Crystal; Functional; Remark; Result
non-crystalline SiSrAlOxNy (Si:Sr:Al = 59:24:17, O:N = 72:28); ML-HSE06; a learned potential made the glass; predicted band gap including tail states 4.36 eV
amorphous Si45Sc43Y12 oxynitride with 40% N; ML-HSE06; a learned potential made the glass; predicted band gap including tail states 4.07 eV
amorphous Sb30Ga26Se44; ML-HSE06; a learned potential made the glass; predicted gap without tail states 1.78 eV
amorphous Ge31Sb25Si4Te29S11; ML-r2SCAN+D3; a learned potential made the glass; predicted gap without tail states 1.06 eV